CaPt2InGe (P4/nmm) was studied in ML-r2SCAN, where its g(EF) equals 0.501 per eV per atom. CuIn2AgBa (I-4m2) was studied in ML-r2SCAN, where its g(EF) equals 0.572 per eV per atom. Within ML-r2SCAN, Sr4AlGa10Ge (Cmcm) is found to have a g(EF) of 0.311 per eV per atom. Within ML-r2SCAN, Fe3Ta4Zr6Ge9 (Amm2) is found to have a g(EF) of 0.394 per eV per atom. Ti2Ga5Co3Ge2Rh4 (I4/mmm) was studied in ML-r2SCAN, where its g(EF) equals 0.369 per eV per atom. Y6Ge3SSe2 (C2/m) was studied in ML-r2SCAN+rVV10, where its g(EF) equals 0.139 per eV per atom. Within ML-r2SCAN, Mo4Fe2Ta9C12 (Pbam) is found to have a g(EF) of 0.268 per eV per atom. Within ML-r2SCAN, Sm3La2Li5Si5 (Pmmm) is found to have a g(EF) of 0.112 per eV per atom. GaMn12Ge3 (P4/mmm) was studied in ML-r2SCAN, where its g(EF) equals 0.581 per eV per atom. Sn5Cu2Ca4 (Fd-3m) was studied in ML-r2SCAN, where its g(EF) equals 0.360 per eV per atom. SnAg2La3 (Cmmm) was studied in ML-r2SCAN, where its g(EF) equals 0.86 per eV per atom. Within ML-r2SCAN, Ni5MgSc6 (Cmmm) is found to have a g(EF) of 0.688 per eV per atom. Y8C3NTe4 (R-3m) was studied in ML-r2SCAN, where its g(EF) equals 0.208 per eV per atom. Au3Ca2P (Pmm2) was studied in ML-r2SCAN, where its g(EF) equals 0.316 per eV per atom. Within ML-r2SCAN, BaRuZn2Ge (P4/mmm) is found to have a g(EF) of 0.326 per eV per atom. Within ML-r2SCAN, VAuLi2O2 (P-3m1) is found to have a g(EF) of 0.246 per eV per atom. Within ML-r2SCAN, CaMg2Nb4Fe (P4/mmm) is found to have a g(EF) of 0.72 per eV per atom. Within ML-r2SCAN, RhNi2Y5 (I4/mcm) is found to have a g(EF) of 0.90 per eV per atom. MnY6Sb2 (P-62m) was studied in ML-r2SCAN+rVV10, where its g(EF) equals 0.382 per eV per atom. HfRuMg3 (Pm-3m) was studied in ML-r2SCAN, where its g(EF) equals 0.479 per eV per atom. TiMo2Cr2 (Cmcm) was studied in ML-r2SCAN, where its g(EF) equals 0.646 per eV per atom. Within ML-r2SCAN+rVV10, YLa2Se3 (P-3m1) is found to have a g(EF) of 0.571 per eV per atom. CuY2Se (Cmcm) was studied in ML-r2SCAN+rVV10, where its g(EF) equals 0.507 per eV per atom. BiY2 (I4/mmm) was studied in ML-r2SCAN, where its g(EF) equals 0.80 per eV per atom. SnAg5Y6 (Immm) was studied in ML-r2SCAN, where its g(EF) equals 0.673 per eV per atom. Within ML-r2SCAN, Ag2Hf2Zr (P4/mbm) is found to have a g(EF) of 0.94 per eV per atom. Within ML-r2SCAN, ZnNi4Zr (P-6m2) is found to have a g(EF) of 0.71 per eV per atom. MgIrPtZn (F-43m) was studied in ML-r2SCAN, where its g(EF) equals 0.274 per eV per atom. Within ML-r2SCAN, NiZrSi2 (Cmcm) is found to have a g(EF) of 0.221 per eV per atom. Within ML-r2SCAN, Zr4ScSiC2 (P-6m2) is found to have a g(EF) of 0.527 per eV per atom. CoLi4Hf (P2/c) was studied in ML-r2SCAN, where its g(EF) equals 0.450 per eV per atom. BaPd2Au6 (C2/m) was studied in ML-r2SCAN, where its g(EF) equals 0.263 per eV per atom.